PbBi3Se2 in Immm / ML-r2SCAN+rVV10 / electronic density of states at the Fermi level N(E_F) 0.44 per eV per atom
Pt6CrV in Pmm2 / ML-r2SCAN meta-GGA / electronic density of states at the Fermi level N(E_F) 0.9 per eV per atom
RuPd8Sn2Ga2TaSr2 in I-4m2 / ML-r2SCAN meta-GGA / electronic density of states at the Fermi level N(E_F) 0.44 per eV per atom
SrScAl2 in P4/mmm / ML-r2SCAN meta-GGA / electronic density of states at the Fermi level N(E_F) 0.53 per eV per atom
PtCa2As2 in P6_3/mmc / ML-r2SCAN meta-GGA / electronic density of states at the Fermi level N(E_F) 0.37 per eV per atom
TlCd3Li6 in P2/m / ML-r2SCAN meta-GGA / electronic density of states at the Fermi level N(E_F) 0.29 per eV per atom
PtMo7GaZn14Sr14 in Pmm2 / ML-r2SCAN meta-GGA / electronic density of states at the Fermi level N(E_F) 0.54 per eV per atom
PtRuY2Si4 in Amm2 / ML-r2SCAN meta-GGA / electronic density of states at the Fermi level N(E_F) 0.39 per eV per atom
Fe2Ga6Al12Ti9Y in R3m / ML-r2SCAN meta-GGA / electronic density of states at the Fermi level N(E_F) 0.38 per eV per atom
Al4TaPt in C2/m / ML-r2SCAN meta-GGA / electronic density of states at the Fermi level N(E_F) 0.29 per eV per atom
CaCu2ZnP in Imm2 / ML-r2SCAN meta-GGA / electronic density of states at the Fermi level N(E_F) 0.31 per eV per atom
PdPt2Si in Fmmm / ML-r2SCAN meta-GGA / electronic density of states at the Fermi level N(E_F) 0.16 per eV per atom
In2NdSi2 in I4/mmm / ML-r2SCAN meta-GGA / electronic density of states at the Fermi level N(E_F) 0.40 per eV per atom
Ba2YSrO6 in Fm-3m / ML-r2SCAN meta-GGA / electronic density of states at the Fermi level N(E_F) 0.57 per eV per atom
BiSn3Pt4La2 in P-4m2 / ML-r2SCAN meta-GGA / electronic density of states at the Fermi level N(E_F) 0.57 per eV per atom
Sc6Ga42Si3Pd3C8 in Amm2 / ML-r2SCAN meta-GGA / electronic density of states at the Fermi level N(E_F) 0.20 per eV per atom